Machine-learning estimates (not simulated directly).

ML-r²SCAN+U run on Cs2SrNi(NO2)6 [Fm-3] finished: vibrational free energy (298 K) = 46 meV/atom
ML-r²SCAN run on Sc6SbSr12 [R-3] finished: vibrational free energy (298 K) = -65 meV/atom
ML-r²SCAN+rVV10 run on ordered In0.5Ga0.5As0.875P0.125 [F-43m] finished: vibrational free energy (298 K) = -25 meV/atom
ML-r²SCAN+U run on Sr4MnSb3O12 [Im-3m] finished: vibrational free energy (298 K) = 17 meV/atom
ML-r²SCAN run on Hf3Co4Si2 [P-62m] finished: vibrational free energy (298 K) = -2 meV/atom
ML-r²SCAN run on TiMnCoIn [F-43m] finished: vibrational free energy (298 K) = -24 meV/atom
ML-r²SCAN+U run on ordered Al0.5Ga0.5SbF6 [I-4] finished: vibrational free energy (298 K) = 15 meV/atom
ML-r²SCAN run on Bi2AlO4 [I4cm] finished: vibrational free energy (298 K) = 23 meV/atom
ML-r²SCAN run on TeSeO4 [Cc] finished: vibrational free energy (298 K) = 26 meV/atom
ML-r²SCAN+rVV10 run on Y3In3ZrSe8 [R-3m] finished: vibrational free energy (298 K) = -52 meV/atom
ML-r²SCAN run on Mg2SiO4 (dimagnesium silicate) [P-3m1] finished: vibrational free energy (298 K) = 71 meV/atom
ML-r²SCAN run on Li2NiRuW2F18 [P-1] finished: vibrational free energy (298 K) = 20 meV/atom